Properties predicted by machine learning for known or invented materials (not calculations)

When Cr3OsSe2N4 (space group P-4m2) is calculated with ML-PBEsol, the ρ(300 K) is 37.6 μΩ·cm.
When AlCaGe3 (space group R3m) is calculated with ML-r²SCAN, the ρ(300 K) is 38.8 μΩ·cm.
When Sc3B4 (space group Immm) is calculated with ML-r²SCAN, the ρ(300 K) is 22.3 μΩ·cm.
When Ni12CoNb2Mn2Zr2 (space group P21/m) is calculated with ML-PBEsol, the ρ(300 K) is 60 μΩ·cm.
When Fe2NaGe2 (space group I4/mmm) is calculated with ML-PBEsol, the ρ(300 K) is 59 μΩ·cm.
We ran ML-r²SCAN on V5Si6 (space group Cmmm) and found that its ρ(300 K) is 48 μΩ·cm.
When Zn4Rh (space group I4/m) is calculated with ML-r²SCAN, the ρ(300 K) is 12.7 μΩ·cm.
When NbTe3 (space group Cmcm) is calculated with ML-r²SCAN, the ρ(300 K) is 64 μΩ·cm.